Neural-network predictions for materials that may not exist (not simulated directly).

At the ML-r2SCAN+rVV10 level, amorphous In2O3-ZnO-Al2O3-ZrO2 (molar ratio 57.5:21.7:9.2:11.7) (remark: a learned potential made the glass) shows a density (d) of 6.29 g cm⁻³.
At the ML-r2SCAN+rVV10 level, amorphous Al0.55B0.45O0.42N0.72 (remark: a learned potential made the glass) shows a density (d) of 2.74 g cm⁻³.
At the ML-r2SCAN+rVV10 level, amorphous Si64Ba20B16 oxynitride with 15% N (remark: a learned potential made the glass) shows a density (d) of 3.14 g cm⁻³.
According to ML-r2SCAN+rVV10, amorphous Sc77S12Ga11 oxide (remark: a learned potential made the glass) has a density (d) of 3.90 g cm⁻³.
At the ML-r2SCAN+rVV10 level, amorphous SnO2-In2O3-GeO2 (molar ratio 50.3:17:32.7) (remark: a learned potential made the glass) shows a density (d) of 6.10 g cm⁻³.
At the ML-r2SCAN+rVV10 level, amorphous Zn61S39 oxide (remark: a learned potential made the glass) shows a density (d) of 4.13 g cm⁻³.
At the ML-r2SCAN+rVV10 level, amorphous ZnO-Ta2O5-SiO2 (molar ratio 79.8:9.3:10.9) (remark: a learned potential made the glass) shows a density (d) of 5.95 g cm⁻³.
According to ML-r2SCAN+rVV10, amorphous TiO2-Bi2O3-Nb2O5 (molar ratio 59.2:22.5:18.3) (remark: a learned potential made the glass) has a density (d) of 5.87 g cm⁻³.
According to ML-r2SCAN+rVV10, amorphous P2O5-ZnO (molar ratio 35.1:64.9) (remark: a learned potential made the glass) has a density (d) of 3.57 g cm⁻³.
At the ML-r2SCAN+rVV10 level, amorphous S61Ge32Te7 (remark: a learned potential made the glass) shows a density (d) of 2.96 g cm⁻³.
At the ML-r2SCAN+rVV10 level, amorphous S45Si55 (remark: a learned potential made the glass) shows a density (d) of 2.11 g cm⁻³.
According to ML-r2SCAN+rVV10, amorphous Sn81Hf19 oxide (remark: a learned potential made the glass) has a density (d) of 7.10 g cm⁻³.
At the ML-r2SCAN+rVV10 level, amorphous Ge8Se27Te65 (remark: a learned potential made the glass) shows a density (d) of 5.30 g cm⁻³.
According to ML-r2SCAN+rVV10, amorphous Ge61Te33S6 (remark: a learned potential made the glass) has a density (d) of 5.28 g cm⁻³.
At the ML-r2SCAN+rVV10 level, amorphous Ba7S67Te26 (remark: a learned potential made the glass) shows a density (d) of 3.61 g cm⁻³.
At the ML-r2SCAN+rVV10 level, Y–O–N glass (41.9 at.% Y, 48.8 at.% O and 9.3 at.% N) (remark: a learned potential made the glass) shows a density (d) of 5.03 g cm⁻³.
At the ML-r2SCAN+rVV10 level, amorphous SiO2-TiO2 (40 mol% TiO2, balance SiO2) (remark: a learned potential made the glass) shows a density (d) of 2.69 g cm⁻³.
According to ML-r2SCAN+rVV10, amorphous Se46Sr33Ga21 (remark: a learned potential made the glass) has a density (d) of 4.62 g cm⁻³.
At the ML-r2SCAN+rVV10 level, amorphous ZrO2-TiO2-HfO2 (33 mol% TiO2 and 29 mol% HfO2, balance ZrO2) (remark: a learned potential made the glass) shows a density (d) of 6.21 g cm⁻³.
At the ML-r2SCAN+rVV10 level, amorphous Se54Ge24Ga22 (remark: a learned potential made the glass) shows a density (d) of 4.78 g cm⁻³.
According to ML-r2SCAN+rVV10, amorphous ZnO-Al2O3-SnO2 (molar ratio 60.1:15.6:24.3) (remark: a learned potential made the glass) has a density (d) of 5.22 g cm⁻³.
According to ML-r2SCAN+rVV10, amorphous Ge80Hf11Sb9 oxide (remark: a learned potential made the glass) has a density (d) of 4.41 g cm⁻³.
At the ML-r2SCAN+rVV10 level, amorphous Ga79H21 oxide (remark: a learned potential made the glass) shows a density (d) of 4.94 g cm⁻³.
At the ML-r2SCAN+rVV10 level, amorphous Sb40S22Ag19Se19 (remark: a learned potential made the glass) shows a density (d) of 5.76 g cm⁻³.